Approximate values from a learned model (not first-principles results).

| Crystal | Space group | Case | Functional | Remark | Result |
|---|---|---|---|---|---|
| a-Si$_{0.64}$Y$_{0.36}$O$_x$N$_y$ (N/(N+O) = 0.2) | - | - | ML-DFT (r2SCAN) | a learned potential made the glass | energy of formation -2.83 eV/atom |
| Li$_9$LaPr$_2$As$_2$P$_4$ | P1, #1 | (1 0 0)-oriented surface | ML-DFT (r2SCAN) | - | surface formation energy 0.77 J/m^2 |